Neural-network predictions.

| compound | symmetry | case | method | formation enthalpy [eV] |
|---|---|---|---|---|
| Na₄Mn₅O₁₂ | C2/c, No. 15 | V_O[0] center, at the O-rich extreme | ML-r2SCAN | 2.87 |
| Al₃AsSe₂S | Cm, No. 8 | V_S[0] center, at the S-rich extreme | ML-r2SCAN+rVV10 | 3.44 |
| K₆MnSb₅S₁₂ | C2, No. 5 | V_S[0] center, at the S-rich extreme | ML-r2SCAN | 0.47 |
| neodymium ruthenate | Pnnm, No. 58 | V_O[0] center, at the O-rich extreme | ML-r2SCAN | 3.64 |
| Sr₂Sc₂Ge₉N₁₆ | I4̄c2, No. 120 | V_Ge[0] center, at the Ge-rich extreme | ML-r2SCAN | 4.58 |
| CaIrGa | Fm3̄m, No. 225 | V_Ga[0] center, at the Ga-rich extreme | ML-r2SCAN | 2.34 |
| Sr₁₀Fe₈Sb₂O₂₇ | Pnma, No. 62 | V_Fe[0] center, at the Fe-rich extreme | ML-r2SCAN+U | 6.20 |
| NaLiCdGeO4 | Pc | neutral O vacancy, O-rich | ML-r2SCAN | 3.80 |
| SrSn(BO₃)₂ | R3̄, No. 148 | V_O[0] center, at the O-rich extreme | ML-r2SCAN | 5.45 |
| Fe₂CoSb₂O₆ | P2₁/c, No. 14 | V_O[0] center, at the O-rich extreme | ML-r2SCAN+U | 3.66 |
| AcTaON₂ | P1, No. 1 | V_N[0] center, at the N-rich extreme | ML-r2SCAN | 3.22 |
| TiNbN2 | P63/mmc | neutral N vacancy, N-rich | ML-r2SCAN | 2.32 |
| Mn₃Pd₂ | C2/m, No. 12 | V_Pd[0] center, at the Pd-rich extreme | ML-r2SCAN | 2.07 |
| erbium hafnate pyrochlore | - | V_O[0] center, at the O-rich extreme | ML-r2SCAN | 5.95 |
| KSc(SO₄)₂ | C2/m, No. 12 | V_O[0] center, at the O-rich extreme | ML-r2SCAN+rVV10 | 2.87 |
| calcium titanate | Imma, No. 74 | V_O[0] center, at the O-rich extreme | ML-r2SCAN | 5.35 |